Estimated by a model fitted to DFT

[ML-estimated r2SCAN+rVV10] P63mc MoN(11-20) on P63/mmc Hf2S(0001): work of separation = 4.66 J/m²
[ML-estimated r2SCAN+rVV10] rhombohedral LaCuO3(11-20)/tetragonal MnAl(001): work of separation = 4.28 J/m²
[ML-estimated r2SCAN+rVV10] sillenite Bi12GeO20(100)/tetragonal TlAlF4(001): work of separation = 0.42 J/m²
[ML-estimated r2SCAN+rVV10] I4/mmm Gd2BiO2(001) on Pm-3m ScF3(110) (remark: this method failed a lab check: work of separation): work of separation = 1.46 J/m²
[ML-estimated r2SCAN+rVV10] P-3m1 Sb2Te(0001) on Fm-3m InTe(111): work of separation = 0.75 J/m²
[ML-estimated r2SCAN+rVV10] hexagonal Ti(0001)/tetragonal Cu2CdGeSe4(103) (remark: this method failed a lab check: work of separation): work of separation = 3.13 J/m²
[ML-estimated r2SCAN+rVV10] Pm-3m YZn(110) on Pnma SrCO3(101) (remark: this method failed a lab check: work of separation): work of separation = 1 J/m²
[ML-estimated r2SCAN+rVV10] antiperovskite Ti3InN(111)/fcc Ag(100): work of separation = 2.58 J/m²
[ML-estimated r2SCAN+rVV10] cubic LaPb3(110)/tetragonal Mo5Si3(110): work of separation = 2.35 J/m²
[ML-estimated r2SCAN+rVV10] tetragonal LaOBr(001)/orthorhombic SrHfO3(010): work of separation = 0.52 J/m²
[ML-estimated r2SCAN+rVV10] hexagonal HfB2(10-11)/hexagonal Zr3Al3C5(0001): work of separation = 2.93 J/m²
[ML-estimated r2SCAN+rVV10] cubic Cu3Au(111)/hexagonal Tb(0001): work of separation = 2.98 J/m²
[ML-estimated r2SCAN+rVV10] rhombohedral Bi(0001)/fluorite CaF2(110) (remark: this method failed a lab check: work of separation): work of separation = 0.26 J/m²
[ML-estimated r2SCAN+rVV10] tetragonal NiF2(100)/cubic ZrO2(111): work of separation = 1.33 J/m²
[ML-estimated r2SCAN+rVV10] antifluorite Rh2P(111)/tetragonal TeO2(110) (remark: this method failed a lab check: work of separation): work of separation = 0.94 J/m²
[ML-estimated r2SCAN+rVV10] tetragonal Ga2AsP(100) [zincblende (110)]/hexagonal ZnO(11-20): work of separation = 1.21 J/m²
[ML-estimated r2SCAN+rVV10] A15 Nb3Te(100)/cubic BaSe(100) (remark: this method failed a lab check: work of separation): work of separation = 1.03 J/m²
[ML-estimated r2SCAN+rVV10] cubic KMgF3(110)/spinel Mg2GeO4(110): work of separation = 2.28 J/m²
[ML-estimated r2SCAN+rVV10] orthorhombic YSi(010)/fcc Ag(110): work of separation = 2.3 J/m²
[ML-estimated r2SCAN+rVV10] VSi-terminated V3Si(001) (A15 type) covered by Pb(111) (remark: this method has passed no lab check, and failed one on pairs that react): work of separation = 2.09 J/m²
[ML-estimated r2SCAN+rVV10] bcc Nb(110)/orthorhombic Ca2Si(100) (remark: this method failed a lab check: work of separation): work of separation = 1.85 J/m²
[ML-estimated r2SCAN+rVV10] Pm-3m NdHg(110) on I4/mmm Ba4As2O(001) (remark: this method failed a lab check: work of separation): work of separation = 0.87 J/m²
[ML-estimated r2SCAN+rVV10] L12 VIr3(111)/α-Pa(110): work of separation = 5.18 J/m²
[ML-estimated r2SCAN+rVV10] P4/mmm MnPd(101) on P4/mmm FePt(101): work of separation = 3.29 J/m²
[ML-estimated r2SCAN+rVV10] bcc Mo(111)/orthorhombic La3TaO7(110) (remark: this method failed a lab check: work of separation): work of separation = 1.85 J/m²
[ML-estimated r2SCAN+rVV10] WSi2(101) (molybdenum disilicide type) covered by Nb(110) (remark: this method has passed no lab check, and failed one on pairs that react): work of separation = 4.19 J/m²
[ML-estimated r2SCAN+rVV10] Pm-3m TmMg(100) on Pm-3m AuZn(111): work of separation = 3.41 J/m²
[ML-estimated r2SCAN+rVV10] WC-type MoP(0001)/bcc K(100): work of separation = 1.65 J/m²
[ML-estimated r2SCAN+rVV10] fcc Pd(111)/rhombohedral LiPb(10-11): work of separation = 2.56 J/m²
[ML-estimated r2SCAN+rVV10] Fm-3m Rh2P(110) on R-3m CuAlO2(01-12) (remark: this method failed a lab check: work of separation): work of separation = 1.1 J/m²
[ML-estimated r2SCAN+rVV10] cubic TiRu(100)/rhombohedral SrCN2(01-12) (remark: this method failed a lab check: work of separation): work of separation = 1.23 J/m²
[ML-estimated r2SCAN+rVV10] hexagonal CdSe(10-10)/trigonal BaMg2As2(10-11): work of separation = 0.61 J/m²